Surrogate-model predictions

With ML-estimated HSE06, we obtain for B on Si's site next to In on C's site in 4H-SiC (remark: shallow levels aren't counted) a location of ε(0/-1) above the valence band edge of 1.7 eV. Calculations on the Ti_In-W_In pair in cubic In2O3 with ML-estimated HSE06 (remark: shallow levels aren't counted) yield a transition level above valence band (+4/+3) of 2.37 eV. With surrogate HSE06, we obtain for Si on O's site next to interstitial H in beta-Ga2O3 (C2/m) (remark: shallow levels aren't counted) a E(+5/+3) − E_VBM of 1.71 eV. With surrogate HSE06, we obtain for the C_Zr-P_Zr complex in Hf0.5Zr0.5O2 in hafnia's polar orthorhombic form, with Hf and Zr in alternate (001) planes (remark: shallow levels aren't counted) a E(+3/+2) − E_VBM of 0.74 eV. Calculations on a nearest-neighbor pair of interstitial C and S at an O site in α-Al2O3 with ML-estimated HSE06 (remark: shallow levels aren't counted) yield a E(-1/-2) − E_VBM of 5.59 eV. With ML-predicted HSE06, we obtain for K on Si's site next to Nb on Si's site in quartz (SiO2) (P3221) (remark: shallow levels aren't counted) a transition level above valence band (+2/+1) of 0.76 eV. With surrogate HSE06, we obtain for a nearest-neighbor pair of a missing aluminum atom and substitutional tin on the aluminum sublattice in wurtzite AlN (remark: shallow levels aren't counted) a -1/-2 charge-state transition energy above the VBM of 2.4 eV. With estimated HSE06, we obtain for a single N interstitial immediately neighbouring one Na atom in an interstitial position in silicon (remark: shallow levels aren't counted) a ε(+1/0) referenced to the valence band edge of 0.26 eV.